Li₁₇Ag₃Mn₆ [P31m] by ML-r2SCAN meta-GGA → permittivity at 633 nm (ε2) 8.8
Li₅SnAs₃ [P2₁/c] by ML-r2SCAN meta-GGA → Young's modulus 58 GPa
CaCr4Ge3S16 [R-3] by ML-r2SCAN+rVV10 → states at Fermi level with spin-orbit coupling 0.329 per eV per atom
SrCa₃Cu [Amm2] by ML-r2SCAN meta-GGA → interband ε2 (3 eV) 2.30